Predictions of a model fitted to DFT for materials that may not exist (not calculations)

When Mg2Sc7GaFe3 [P21/m] is calculated with ML-HSE, the estimated band gap Eg is 0.00 eV.
When tetragonal Ni₆Ta₂Mo₂O₁₇ [P42₁2] is calculated with ML-HSE, the estimated band gap Eg is 3.26 eV.
We ran ML-HSE on hexagonal LaPrEuHF₁₀ [P6₃mc] (remark: 4f levels left out) and found that its estimated band gap Eg is 4.84 eV.
We ran ML-HSE on tetragonal Zr₄VO₈ [P4/mmm] and found that its estimated band gap Eg is 0.00 eV.